README: all listed values are machine-learned estimates of what the stated method would give and should not be cited as calculations or measurements. Some random noise has been added.

Here the relaxed work of adhesion for an interface holding F impurities at 6.0e14 cm⁻² between Ir(111) and K2NiF4-type Sr2TiO4(001) (remark: not checked against measurements) is given by ML-r2SCAN as 1.11 J/m2.
For reference, the ML-r2SCAN interfacial work of separation (both surfaces relaxed, impurity retained by the one that binds it more strongly) for an interface holding 5.4e14 atoms/cm² of H between Re(0001) and monoclinic tungsten trioxide-type WO3(010) (remark: not checked against measurements) is about 0.7 J/m².
The ML-r2SCAN+rVV10 data give the relaxed separation work for an interface holding 8.1 H atoms per square nanometre between Ta(110) and YOF(0001) (rhombohedral oxyfluoride structure) (remark: this method failed a lab check: a work of adhesion's change between two substrates) as 0.43 J/m².
For the neutral-pair binding energy (positive when the pair is more stable than its separate neutral parts) of Mo on a host lattice site as a nearest neighbour of Se on a host lattice site in Ge, ML-HSE06 yields about 2.2 eV.
ML-HSE06 interstitial detachment energy (cost of moving the added interstitial far from the cluster, all species neutral) for a single Au interstitial attached to the vacancy-centred Si3V cluster in germanium: about 5.23 eV.
Using ML-r2SCAN, we find that the relaxed work of adhesion for a film of In(101) on Al-ended Ta2AlC(0001) (211 MAX structure) with 8.2e14 atoms/cm² of Cl at the interface (remark: not checked against measurements) is about 0.2 J/m2.
